Estimated by a model fitted to DFT

{"compound": "Pnma MoGe2(001) on C2/c BiVO4(110)", "method": "estimated r2SCAN+rVV10", "remark": "this method failed a lab check: work of separation", "work of separation per unit area [J m⁻²]": 1.5}
{"compound": "GaN(10-10) [P63mc] with a ZrSi(111) [Cmcm] overlayer", "method": "estimated r2SCAN+rVV10", "remark": "this method failed a lab check: work of separation", "work of separation per unit area [J m⁻²]": 2.1}
{"compound": "Zr2Se(110) [Pnnm] with an Ag(110) [Fm-3m] overlayer", "method": "estimated r2SCAN+rVV10", "work of separation per unit area [J m⁻²]": 2.2}
{"compound": "CaCrO4(110) [I41/amd] with a Zr2InN(10-10) [P63/mmc] overlayer", "method": "estimated r2SCAN+rVV10", "remark": "this method failed a lab check: work of separation", "work of separation per unit area [J m⁻²]": 1.7}
{"compound": "KZnF3(110) [Pm-3m] with an Al(111) [Fm-3m] overlayer", "method": "estimated r2SCAN+rVV10", "remark": "this method failed a lab check: work of separation", "work of separation per unit area [J m⁻²]": 0.7}
{"compound": "Pt3Sn(111) deposited on Zr-terminated 211 MAX-type Zr2SnC(0001)", "method": "estimated r2SCAN+rVV10", "remark": "this method has passed no lab check, and failed one on pairs that react", "interface separation energy [J m⁻²]": 4.6}
{"compound": "Fm-3m TiC(100) on I4/m Ti4O5(100)", "method": "estimated r2SCAN+rVV10", "work of separation per unit area [J m⁻²]": 3}
{"compound": "I4/mmm TiAl3(112) on I4/mcm Ta5Si3(101)", "method": "estimated r2SCAN+rVV10", "work of separation per unit area [J m⁻²]": 3.7}
{"compound": "Cu2ZnGeSe4(001) [I-42m] with an AlGaAs2(001) [P-4m2] [zincblende (100)] overlayer", "method": "estimated r2SCAN+rVV10", "work of separation per unit area [J m⁻²]": 1}
{"compound": "TiC(100) [Fm-3m] with a HfIr3(100) [Pm-3m] overlayer", "method": "estimated r2SCAN+rVV10", "work of separation per unit area [J m⁻²]": 4}
{"compound": "P4/mcc NbTe4(110) on I4/mmm In(001)", "method": "estimated r2SCAN+rVV10", "work of separation per unit area [J m⁻²]": 0.7}
{"compound": "Ge2Sb2Te5(0001) [P-3m1] with a MoB(001) [I41/amd] overlayer", "method": "estimated r2SCAN+rVV10", "remark": "this method failed a lab check: work of separation", "work of separation per unit area [J m⁻²]": 1}
{"compound": "P63/mmc Zr(0001) on P63/mmc Nb2AlC(0001)", "method": "estimated r2SCAN+rVV10", "work of separation per unit area [J m⁻²]": 4.8}
{"compound": "SrF2(111) [Fm-3m] with a NiAl(111) [Pm-3m] overlayer", "method": "estimated r2SCAN+rVV10", "remark": "this method failed a lab check: work of separation", "work of separation per unit area [J m⁻²]": 1.3}
{"compound": "Fm-3m Al(110) on P63/mmc Hf(10-11)", "method": "estimated r2SCAN+rVV10", "work of separation per unit area [J m⁻²]": 3.4}
{"compound": "AuZn(110) [Pm-3m] with a Hf2Si(001) [I4/mcm] overlayer", "method": "estimated r2SCAN+rVV10", "work of separation per unit area [J m⁻²]": 3.7}
{"compound": "AlNbO4(001) [C2/m] with a FeNi(100) [P4/mmm] overlayer", "method": "estimated r2SCAN+rVV10", "remark": "this method failed a lab check: work of separation", "work of separation per unit area [J m⁻²]": 1}
{"compound": "Im-3m Nb(110) on F-43m AlAs(111)A", "method": "estimated r2SCAN+rVV10", "remark": "this method failed a lab check: work of separation", "work of separation per unit area [J m⁻²]": 2.7}
{"compound": "Mg2Sn(110) [Fm-3m] with a Li3Sb(100) [Fm-3m] overlayer", "method": "estimated r2SCAN+rVV10", "work of separation per unit area [J m⁻²]": 1.1}
{"compound": "La(100) [Fm-3m] with an AuSn(10-10) [P63/mmc] overlayer", "method": "estimated r2SCAN+rVV10", "work of separation per unit area [J m⁻²]": 2.7}
{"compound": "P63mc BeO(11-20) on P63/mmc MnTe(10-10)", "method": "estimated r2SCAN+rVV10", "work of separation per unit area [J m⁻²]": 0.2}
{"compound": "P6/mmm HfB2(0001) on P4/mmm TiAl(001)", "method": "estimated r2SCAN+rVV10", "work of separation per unit area [J m⁻²]": 7.3}
{"compound": "Ru7B3(10-10) [P63mc] with a ZrSiSe(001) [P4/nmm] overlayer", "method": "estimated r2SCAN+rVV10", "work of separation per unit area [J m⁻²]": 1.7}
{"compound": "NiSi2(111) [Fm-3m] with a PrB6(111) [Pm-3m] overlayer", "method": "estimated r2SCAN+rVV10", "work of separation per unit area [J m⁻²]": 1.6}
{"compound": "Pb(111) [Fm-3m] with a Cr3C(011) [Pnma] overlayer", "method": "estimated r2SCAN+rVV10", "work of separation per unit area [J m⁻²]": 2.7}
{"compound": "Ta(100) [Im-3m] with a Cr3C(001) [Pnma] overlayer", "method": "estimated r2SCAN+rVV10", "work of separation per unit area [J m⁻²]": 5.3}
{"compound": "Nb5Se4(110) [I4/m] with a TiAl3(001) [I4/mmm] overlayer", "method": "estimated r2SCAN+rVV10", "work of separation per unit area [J m⁻²]": 2}
{"compound": "P6/mmm YCu5(10-10) on Cmcm BaPd(111)", "method": "estimated r2SCAN+rVV10", "work of separation per unit area [J m⁻²]": 2}
{"compound": "Bi2TeO5(100) [Aem2] with a TiGa3(001) [I4/mmm] overlayer", "method": "estimated r2SCAN+rVV10", "remark": "this method failed a lab check: work of separation", "work of separation per unit area [J m⁻²]": 1.2}
{"compound": "Mg(0001) deposited on orthorhombic perovskite-type LaInO3(100)", "method": "estimated r2SCAN+rVV10", "remark": "this method failed a lab check: a work of adhesion's change between two substrates", "interface separation energy [J m⁻²]": 1.8}
{"compound": "P63/mmc Cd(0001) on Pbcn V2C(010)", "method": "estimated r2SCAN+rVV10", "work of separation per unit area [J m⁻²]": 2.2}
{"compound": "K(110) deposited on spinel-type ZnAl2O4(001)", "method": "estimated r2SCAN+rVV10", "remark": "this method failed a lab check: a work of adhesion's change between two substrates", "interface separation energy [J m⁻²]": 0.9}